# A fitted model's guesses for known or invented materials (not first-principles results)

1. Rb3Cu3P2 (R-3m, rhombohedral), at 300 K: ML-r2SCAN+rVV10 median phonon lifetime (heat-carrying modes) 4 ps
2. Y(CO3)(OH) (P212121), at 300 K: ML-r²SCAN median phonon lifetime (heat-carrying modes) 5 ps
3. InAl4Sb5 (Imm2, orthorhombic), at 300 K: ML-r2SCAN+rVV10 median phonon lifetime (heat-carrying modes) 144 ps
4. Ag2AlScO4 (R3m), at 300 K: ML-r2SCAN+U median phonon lifetime (heat-carrying modes) 6 ps